# Predictions of a model fitted to DFT for materials that may not exist (not simulated directly)

At the ML-DFT (r2SCAN) level, monoclinic BaAg5 (space group Cm) shows a resistivity times mean free path along best axis of 14.7 ×10⁻¹⁶ Ω m².
At the ML-DFT (r2SCAN) level, tetragonal Nb2Cu9Ga (space group P4/mmm) shows a resistivity times mean free path along best axis of 12.2 ×10⁻¹⁶ Ω m².
At the ML-DFT (r2SCAN) level, monoclinic ScPd2Cu3 (space group C2/c) shows a resistivity times mean free path along best axis of 12.3 ×10⁻¹⁶ Ω m².
According to ML-DFT (r2SCAN), tetragonal MgCrRh14 (space group P4/mmm) has a resistivity times mean free path along best axis of 6.11 ×10⁻¹⁶ Ω m².
At the ML-DFT (r2SCAN) level, orthorhombic ordered ZrSi2.75Ge0.25 (space group Pmmm) shows a resistivity times mean free path along best axis of 15.8 ×10⁻¹⁶ Ω m².
At the ML-DFT (r2SCAN) level, tetragonal Ti2SnAs3 (space group P-4m2) shows a resistivity times mean free path along best axis of 15.6 ×10⁻¹⁶ Ω m².
At the ML-DFT (r2SCAN) level, tetragonal Sc2ZrAlP (space group P4/mmm) shows a resistivity times mean free path along best axis of 15.9 ×10⁻¹⁶ Ω m².
At the ML-DFT (r2SCAN) level, orthorhombic YLa5Rh7 (space group Imm2) shows a resistivity times mean free path along best axis of 24.5 ×10⁻¹⁶ Ω m².